Machine-learning estimates, not calculations

ML-estimated r2SCAN+rVV10 gives the ZrW<sub>2</sub>(100)/Y<sub>3</sub>TaO<sub>7</sub>(010) interface (remark: this method failed a lab check: work of separation) an ideal work of separation of 1.91 J m⁻². ML-estimated r2SCAN+rVV10 gives Fm-3m Co2MnGa(111) on R-3m Sb2Te2Se(0001) (remark: this method failed a lab check: work of separation) an ideal work of separation of 1.78 J m⁻².